Estimated by a model fitted to DFT

Calculations on Pm-3m YbHg(110) on Pnnm InS(010) with ML-r2SCAN+rVV10 (remark: this method failed a lab check: work of separation) yield an interfacial work of separation of 1.86 J/m^2. Calculations on cobalt aluminide (110) on top of layered boron nitride-structured boron nitride (0001) with ML-r2SCAN+rVV10 (remark: this method failed its lab check) yield an interfacial work of separation of 0.23 J/m^2. With ML-r2SCAN+rVV10, we obtain for thulium (101̄1) deposited on lanthanum vanadate (010) (remark: this method failed a lab check: work of separation) an interfacial work of separation of 2.39 J/m^2. With ML-r2SCAN+rVV10, we obtain for LaPb₃ (100) deposited on Fe₃Al₂Si₄ (010) an interfacial work of separation of 2.06 J/m^2. Calculations on HfW₂ (100) deposited on strontium pyrotantalate (010) with ML-r2SCAN+rVV10 (remark: this method failed a lab check: work of separation) yield an interfacial work of separation of 1.66 J/m^2. With ML-r2SCAN+rVV10, we obtain for silver (111) on top of Sc-ended scandium diboride (112̄1) (remark: this method has passed no lab check, and failed one on pairs that react) an interfacial work of separation of 1.75 J/m^2. With ML-r2SCAN+rVV10, we obtain for Ti₅Si₄ (100) deposited on tantalum arsenide (101) an interfacial work of separation of 3.4 J/m^2. With ML-r2SCAN+rVV10, we obtain for Pm-3m Sr3BiN(110) on R-3m RbLuSe2(10-14) an interfacial work of separation of 0.47 J/m^2. With ML-r2SCAN+rVV10, we obtain for cubic tantalum nitride (100) deposited on LaPt₂ (110) an interfacial work of separation of 2.2 J/m^2. With ML-r2SCAN+rVV10, we obtain for niobium diarsenide (001) deposited on pentamolybdenum trisilicide (100) an interfacial work of separation of 3.86 J/m^2. Calculations on R-3 BiI3(01-12) on Immm CsO(010) with ML-r2SCAN+rVV10 yield an interfacial work of separation of 0.55 J/m^2. With ML-r2SCAN+rVV10, we obtain for YCo₅ (112̄1) deposited on molybdenum (100) an interfacial work of separation of 4.58 J/m^2. With ML-r2SCAN+rVV10, we obtain for aluminum (111) on top of SnO2-ended barium stannate (001) (remark: this method failed a lab check: a work of adhesion's change between two substrates) an interfacial work of separation of 2.06 J/m^2. Calculations on ZrIr₃ (110) deposited on barium stannate (100) with ML-r2SCAN+rVV10 (remark: this method failed a lab check: work of separation) yield an interfacial work of separation of 2.61 J/m^2. With ML-r2SCAN+rVV10, we obtain for Fd-3m YIr2(110) on P63/mmc Mo2GaC(0001) an interfacial work of separation of 5 J/m^2. With ML-r2SCAN+rVV10, we obtain for dysprosium dihydride (111) deposited on Zr₂InN (0001) an interfacial work of separation of 2.27 J/m^2. With ML-r2SCAN+rVV10, we obtain for IrGe₄ (101̄1) deposited on yttrium antimonide (100) an interfacial work of separation of 1.44 J/m^2. With ML-r2SCAN+rVV10, we obtain for dimolybdenum nitride (001) deposited on vanadium (110) an interfacial work of separation of 4.86 J/m^2. Calculations on technetium (0001) deposited on scandium trialuminide (111) with ML-r2SCAN+rVV10 yield an interfacial work of separation of 3.97 J/m^2. Calculations on niobium phosphide (001) deposited on BaMg₂Sb₂ (0001) with ML-r2SCAN+rVV10 (remark: this method failed a lab check: work of separation) yield an interfacial work of separation of 2.04 J/m^2. Calculations on thulium (101̄1) deposited on TaNi₃ (010) with ML-r2SCAN+rVV10 yield an interfacial work of separation of 4.33 J/m^2. With ML-r2SCAN+rVV10, we obtain for zirconium digermanide (021) deposited on zinc aluminate (110) (remark: this method failed a lab check: work of separation) an interfacial work of separation of 1.09 J/m^2. Calculations on Cu(001) on ZrN(110) (rock salt structure) with ML-r2SCAN+rVV10 (remark: this method has passed no lab check, and failed one on pairs that react) yield an interfacial work of separation of 2.8 J/m^2. Calculations on hafnium dihydride (101) deposited on Ti₂GaC (0001) with ML-r2SCAN+rVV10 yield an interfacial work of separation of 3.38 J/m^2. With ML-r2SCAN+rVV10, we obtain for gadolinium niobate (010) deposited on hafnium silicate (110) an interfacial work of separation of 1.11 J/m^2. Calculations on tantalum hemicarbide (0001) deposited on calcium sulfate (001) with ML-r2SCAN+rVV10 (remark: this method failed a lab check: work of separation) yield an interfacial work of separation of 0.67 J/m^2. Calculations on Hf₃Te₂ (001) deposited on indium antimonide (110) with ML-r2SCAN+rVV10 (remark: this method failed a lab check: work of separation) yield an interfacial work of separation of 0.25 J/m^2. With ML-r2SCAN+rVV10, we obtain for zirconium nitride (100) deposited on LuPd (110) an interfacial work of separation of 2.38 J/m^2. Calculations on Pt₃Sn (111) on top of Pb-ended lead titanate (100) with ML-r2SCAN+rVV10 (remark: this method failed a lab check: a work of adhesion's change between two substrates) yield an interfacial work of separation of 0.85 J/m^2. With ML-r2SCAN+rVV10, we obtain for copper (111) deposited on ZrPtGe (100) an interfacial work of separation of 3.36 J/m^2. With ML-r2SCAN+rVV10, we obtain for FeNi (101) deposited on SrAu₂O₄ (110) (remark: this method failed a lab check: work of separation) an interfacial work of separation of 3.93 J/m^2. With ML-r2SCAN+rVV10, we obtain for protactinium (101) deposited on titanium diselenide (0001) an interfacial work of separation of 2.97 J/m^2.